Estimates from a network trained on simulations for possibly hypothetical materials (not calculations):

[ML-HSE06] Al5C3N [P63mc], H on C's site (remark: further charges may be stable): (+1/0) donor level above the valence band = 1.64 eV